A fitted model's guesses for real and hypothetical materials:

When lead bismuth oxyiodide (PbBiO₂I) (I4mm) is calculated with ML-r2SCAN, the highest polar longitudinal frequency is 492 cm-1.

When Hf₈Al₂Bi₂C₃N (P31m) is calculated with ML-r2SCAN, the states at Fermi level with spin-orbit coupling is 0.33 per eV per atom.

We ran ML-r2SCAN on Ti8In2CuAgN4 (P-6m2) and found that its reflectance (450 nm) is 51 %.

We ran ML-r2SCAN+U on InMgO3 (Fd-3m) and found that its states at Fermi level is 0.45 per eV per atom.